Pmn21 Te2SO7(010) on Pnnm In4Se3(010) by ML-r2SCAN+rVV10 (remark: this method failed a lab check) → work of separation 0.12 J/m²
Pd₂Si(0001) (P6̄2m)/AlSb(111)B (F4̄3m) interface, fit 3 by ML-r2SCAN+rVV10 (remark: this method failed a lab check) → work of separation 2.03 J/m²
Ti₂AlN(0001) (P6₃/mmc)/Sr₃SiO(010) (Pnma) interface by ML-r2SCAN+rVV10 (remark: this method failed a lab check) → work of separation 1.75 J/m²
R-3 MgTiO3(10-14) on R-3c AlF3(01-12) by ML-r2SCAN+rVV10 (remark: this method failed a lab check) → work of separation 1.31 J/m²
Cu(111) (Fm3̄m)/BaSnO₃(110) (Pm3̄m) interface, fit 2 by ML-r2SCAN+rVV10 (remark: this method failed a lab check) → work of separation 1.47 J/m²
RuSi(110) (P2₁3)/SrN₆(001) (Fddd) interface by ML-r2SCAN+rVV10 (remark: this method failed a lab check) → work of separation 1.06 J/m²
Na(100) (Im3̄m)/AlN(101̄0) (P6₃mc) interface by ML-r2SCAN+rVV10 (remark: this method failed a lab check) → work of separation 0.90 J/m²
WS₂(0001) (P6₃/mmc)/InGaP₂(100) (P4̄m2) [zincblende (110)] interface by ML-r2SCAN+rVV10 (remark: this method failed a lab check) → work of separation 0.26 J/m²
NdGa₂(0001) (P6/mmm)/FeRh(100) (Pm3̄m) interface by ML-r2SCAN+rVV10 (remark: this method failed a lab check) → work of separation 3.88 J/m²
CuPN₂(101) (I4̄2d)/SnO₂(100) (P4₂/mnm) interface by ML-r2SCAN+rVV10 (remark: this method failed a lab check) → work of separation 1.36 J/m²
Fm-3m Al(111) on P63/mmc Li3As(10-10) by ML-r2SCAN+rVV10 (remark: this method failed a lab check) → work of separation 0.67 J/m²
Mo(110) (Im3̄m)/Ti(0001) (P6₃/mmc) interface by ML-r2SCAN+rVV10 (remark: this method failed a lab check) → work of separation 5.37 J/m²